* orthorhombic Ge1 O1 Ra3 (space group Pnma), absolute temperature 300 K: ML-r2SCAN+rVV10 isotopically pure lattice thermal conductivity 0.9 W/(m K)